Within an ML model of a learned potential, amorphous lanthanum silicon tantalum oxynitride (La0.64Si0.25Ta0.11O0.886N0.566) is found to have a density of 5.84 g/cm³.